Rough figures, taken from calculations and perturbed at random

| compound | case | functional | remark | result |
|---|---|---|---|---|
| beta-SiC | nearest-neighbour configuration of the V_C defect and a vacant C site | approximate HSE06 | - | binding energy (positive if they attract) (v_C(0) + v_C(+1) → v_C–v_C(+1)) 1.71 eV |
| α-quartz SiO2 | N_O substitutional defect next to an extra F atom between lattice sites | approximate HSE06 | N_O–F_i can rearrange into a lower defect; F_i can rearrange into a lower defect | binding energy (positive if they attract) (N_O(+1) + F_i(0) → N_O–F_i(+1)) 3.22 eV |